## Mg3Ga3PtRh [No. 123]
ML-r2SCAN meta-GGA results
reflectivity at 450 nm: 55.8 %

## Y5HfPd6 [No. 71]
ML-r2SCAN meta-GGA results
reflectivity at 450 nm: 29.4 %

## Sr3Zn11 [Immm]
ML-r2SCAN meta-GGA results
reflectivity at 450 nm: 65.2 %

## Ir2VSi [No. 123]
ML-r2SCAN meta-GGA results
reflectivity at 450 nm: 52.2 %

## SrGa2MgPt4 [No. 166]
ML-r2SCAN meta-GGA results
reflectivity at 450 nm: 50.7 %

## Zn4Ir4Pt21Au3 [P6/mmm]
ML-r2SCAN meta-GGA results
reflectivity at 450 nm: 64.8 %

## GdNbCa2 [R-3m]
ML-r2SCAN meta-GGA results
reflectivity at 450 nm: 53.6 %

## TiCu4Mg [No. 216]
ML-r2SCAN meta-GGA results
reflectivity at 450 nm: 57.0 %

## Zn2Ni3P [No. 216]
ML-r2SCAN meta-GGA results
reflectivity at 450 nm: 47.4 %

## Ti4V2Al3N3 [No. 15]
ML-r2SCAN meta-GGA results
reflectivity at 450 nm: 49.3 %

## La2Pd2Si3 [No. 12]
ML-r2SCAN meta-GGA results
reflectivity at 450 nm: 48.0 %

## BaPt2Al2 [No. 139]
ML-r2SCAN meta-GGA results
reflectivity at 450 nm: 46.2 %

## Y2PdAu3 [No. 99]
ML-r2SCAN meta-GGA results
reflectivity at 450 nm: 44.0 %

## TaPd2Pt4 [No. 12]
ML-r2SCAN meta-GGA results
reflectivity at 450 nm: 61.0 %

## La2NiGa7 [I41md]
ML-r2SCAN meta-GGA results
reflectivity at 450 nm: 56.9 %

## TaFe4Rh [F-43m]
ML-r2SCAN meta-GGA results
reflectivity at 450 nm: 55.8 %

## Y2Sc2B3C4 [No. 8]
ML-r2SCAN meta-GGA results
reflectivity at 450 nm: 30.5 %

## Y3ClS [No. 62]
ML-r2SCAN meta-GGA results
reflectivity at 450 nm: 40.9 %

## Nd4AuN2 [Fm-3m]
ML-r2SCAN meta-GGA results
reflectivity at 450 nm: 33.1 %

## CPt2Si2 [No. 139]
ML-r2SCAN meta-GGA results
reflectivity at 450 nm: 45.3 %

## Ca2Cu3GaHf4 [No. 115]
ML-r2SCAN meta-GGA results
reflectivity at 450 nm: 47.5 %

## AgBr2 [C2/m]
ML-r²SCAN+rVV10 results
reflectivity at 450 nm: 15.8 %

## LaNi6Si4 [No. 187]
ML-r2SCAN meta-GGA results
reflectivity at 450 nm: 44.9 %

## V2Ir4RuRh7 [No. 164]
ML-r2SCAN meta-GGA results
reflectivity at 450 nm: 73.7 %